# Surrogate-model predictions

Pd3P on InGaAs2(001) was studied in ML-r2SCAN with HSE06 band edges (remark: this method failed a lab check), where its electron barrier equals 0.05 eV.